AgAs2Tb (Pnma, orthorhombic), (001)-oriented surface | ML-DFT-r2SCAN | γ_surf: 0.90 J/m²
As2Hg2KRb (P-3m1, trigonal), (0001)-oriented surface | ML-r2SCAN+rVV10 | γ_surf: 0.45 J/m²